* NaCd2InS4 (space group R32): ML-GW (G0W0@HSE06) estimated band gap 3.29 eV